Estimates for ideal, clean interfaces

At the surrogate r2SCAN+rVV10 level, Ta5B6(010) (Cmmm)/Pd13Te3(100) (Fd-3m) shows an ideal work of separation (W_sep) of 4.57 J/m².
According to surrogate r2SCAN+rVV10, Fm-3m LaBi(100) on F-43m ZnSe(110) (remark: this method failed a lab check: work of separation) has an ideal work of separation (W_sep) of 0.47 J/m².
At the surrogate r2SCAN+rVV10 level, W(100) (Pm-3n)/ScS(100) (Fm-3m) shows an ideal work of separation (W_sep) of 3.43 J/m².
According to surrogate r2SCAN+rVV10, V3B4(001) (Immm)/VB(111) (Cmcm) has an ideal work of separation (W_sep) of 4.96 J/m².
At the surrogate r2SCAN+rVV10 level, LuMg(100) (Pm-3m)/CaCN2(01-12) (R-3m) (remark: this method failed a lab check: work of separation) shows an ideal work of separation (W_sep) of 1.17 J/m².
At the surrogate r2SCAN+rVV10 level, Ce(001) on SrF2(111) (fluorite structure) (remark: this method failed a lab check: a work of adhesion's change between two substrates) shows a separation work of 0.71 J/m².
According to surrogate r2SCAN+rVV10, Zr5Te4(100) (I4/m)/V2MoO8(010) (Cmm2) (remark: this method failed a lab check: work of separation) has an ideal work of separation (W_sep) of 1.2 J/m².
At the surrogate r2SCAN+rVV10 level, TaAs2(20-1) (C2/m)/Nb2Se(001) (C2/m) shows an ideal work of separation (W_sep) of 1.75 J/m².
According to surrogate r2SCAN+rVV10, BaPbO3(100) (Imma)/MgO(100) (Fm-3m) has an ideal work of separation (W_sep) of 0.87 J/m².
At the surrogate r2SCAN+rVV10 level, NdCd(111) (Pm-3m)/Si(100) (Fd-3m) (remark: this method failed a lab check: work of separation) shows an ideal work of separation (W_sep) of 2.75 J/m².
At the surrogate r2SCAN+rVV10 level, Pm-3m TmMg(100) on R-3m Bi4Se3(0001) shows an ideal work of separation (W_sep) of 2.95 J/m².
At the surrogate r2SCAN+rVV10 level, Ir(111) (Fm-3m)/InPS4(100) (I-4) (remark: this method failed a lab check: work of separation) shows an ideal work of separation (W_sep) of 1.78 J/m².
At the surrogate r2SCAN+rVV10 level, InBi(001) (P4/nmm)/Ti3AlN(111) (Pm-3m) shows an ideal work of separation (W_sep) of 1.66 J/m².
According to surrogate r2SCAN+rVV10, Fd-3m TiW(111) [bcc (111)] on Fm-3m Co2FeAl(110) has an ideal work of separation (W_sep) of 3.99 J/m².
At the surrogate r2SCAN+rVV10 level, ZrB12(110) (Fm-3m)/RbErO2(10-14) (R-3m) (remark: this method failed a lab check: work of separation) shows an ideal work of separation (W_sep) of 1.63 J/m².
According to surrogate r2SCAN+rVV10, Ni2Ge(101) (Pnma)/CdSe(0001)A (P6_3mc) (remark: this method failed a lab check: work of separation) has an ideal work of separation (W_sep) of 1.11 J/m².
At the surrogate r2SCAN+rVV10 level, HfZrO4(110) (P-1) [baddeleyite (110)]/MnS(100) (Fm-3m) shows an ideal work of separation (W_sep) of 1.28 J/m².
According to surrogate r2SCAN+rVV10, NbAs(101) (I4_1md)/AuZn(111) (Pm-3m) has an ideal work of separation (W_sep) of 2.02 J/m².
At the surrogate r2SCAN+rVV10 level, Pm-3m YbPd(111) on Pm-3m FeNi3(111) shows an ideal work of separation (W_sep) of 3.04 J/m².
At the surrogate r2SCAN+rVV10 level, Cr3C(010) (Pnma)/NbAs2(20-1) (C2/m) shows an ideal work of separation (W_sep) of 4.32 J/m².
According to surrogate r2SCAN+rVV10, Ti2AlN(10-10) (P6_3/mmc)/PtTe(0001) (R-3m) has an ideal work of separation (W_sep) of 1.09 J/m².
According to surrogate r2SCAN+rVV10, TmAu(110) (Pm-3m)/TaO2(101) (P4_2/mnm) has an ideal work of separation (W_sep) of 2.33 J/m².
At the surrogate r2SCAN+rVV10 level, I41md TaAs(001) on Fm-3m NaF(100) (remark: this method failed a lab check: work of separation) shows an ideal work of separation (W_sep) of 0.49 J/m².
At the surrogate r2SCAN+rVV10 level, LaPd3(100) (Pm-3m)/Sb2Se3(100) (Pnma) (remark: this method failed a lab check: work of separation) shows an ideal work of separation (W_sep) of 1.78 J/m².
At the surrogate r2SCAN+rVV10 level, P-6m2 WN(0001) on Fd-3m Bi2Ir2O7(100) shows an ideal work of separation (W_sep) of 2.72 J/m².
According to surrogate r2SCAN+rVV10, Cr3C(011) (Pnma)/NiSb(10-10) (P6_3/mmc) has an ideal work of separation (W_sep) of 3.05 J/m².
According to surrogate r2SCAN+rVV10, HfC(100) (Fm-3m)/Ti6Ge5(110) (Ibam) has an ideal work of separation (W_sep) of 2.4 J/m².
At the surrogate r2SCAN+rVV10 level, Pd7Se4(100) (P2_12_12)/TaAs(001) (I4_1md) shows an ideal work of separation (W_sep) of 3.56 J/m².
At the surrogate r2SCAN+rVV10 level, W5Si3(101) (I4/mcm)/CaSb2O6(10-11) (P-31m) (remark: this method failed a lab check: work of separation) shows an ideal work of separation (W_sep) of 2.71 J/m².
At the surrogate r2SCAN+rVV10 level, Ag(001) on Sr2TiO4(001) (K2NiF4 structure) (remark: this method failed a lab check: a work of adhesion's change between two substrates) shows a separation work of 0.7 J/m².
According to surrogate r2SCAN+rVV10, Sn-terminated CaSnO3(010) with a Na(110) overlayer (remark: this method failed a lab check: a work of adhesion's change between two substrates) has a separation work of 1.79 J/m².
At the surrogate r2SCAN+rVV10 level, MoO3(100) (Pnma)/LaScO3(100) (Pnma) shows an ideal work of separation (W_sep) of 0.61 J/m².